# Neural-network predictions for known or invented materials

compound & space group & case & method & remark & result \\
\hline
orthorhombic NiIrO$_4$ & #65 & neutral V$_{O}$, in the oxygen-rich limit & ML-r²SCAN & - & defect formation energy 2.44 eV \\
Ba$_{0.5}$Pb$_{0.5}$HfO$_3$/KTa$_{0.25}$Sb$_{0.75}$O$_3$ heterojunction grown on PbZr$_{0.25}$Sn$_{0.75}$O$_3$(001) & - & - & an ML model of a dielectric-dependent hybrid with spin–orbit coupling & this method failed a lab check & band offset CBM(KTa$_{0.25}$Sb$_{0.75}$O$_3$) − CBM(Ba$_{0.5}$Pb$_{0.5}$HfO$_3$) -2.74 eV \\
rhombohedral Ca$_2$Cd$_2$As$_2$Te & #166 & Au$_{i}$ & an ML model of the study of a defect (r2SCAN, against HSE06's band edges) & further charges may be stable & mid-gap defect formation energy in the most favourable chemical-potential limit 1.54 eV \\
Ca2Ag4GaAl3 & P-4m2 & - & ML-r²SCAN & - & K$_0$ 69 GPa \\
monoclinic Mg$_5$Si$_2$As$_4$P$_2$ & #9 & - & ML-r²SCAN & - & conduction-band effective mass 0.41 m₀ \\
glassy Ge$_{0.53}$Al$_{0.37}$La$_{0.1}$O$_{0.883}$N$_{0.588}$ & - & - & ML-r²SCAN & a learned potential made the glass & estimated energy gap including band tails 2.83 eV \\
trigonal MnTcBr$_6$ & #162 & - & ML-r2SCAN+U+rVV10 & - & conduction-band effective mass 5.5 m₀ \\
glassy Si$_{0.92}$Al$_{0.08}$O$_{1.707}$N$_{0.169}$ & - & - & ML-r²SCAN & a learned potential made the glass & E$_{form}$ -2.71 eV atom⁻¹ \\
monoclinic CsCaYTe$_3$ & #11 & migration of the Cs interstitial, ion charge: 2, path: the easiest & ML-HSE06 on a learned potential's paths & - & E$_{mig}$ 0.30 eV \\
rhombohedral Mg$_{15}$ZnAl$_{144}$N$_{16}$ & #160 & - & ML-HSE & - & estimated bandgap 0.00 eV \\
rhombohedral MnTi$_4$Ga$_2$Al & #166 & (11$\bar{2}$0) face & ML-r²SCAN & - & vacuum work function 4.40 eV \\
Mn9Ga5CoNiAu2 & I-4m2 & - & ML-r²SCAN & - & modulus of rigidity (G) 48.7 GPa \\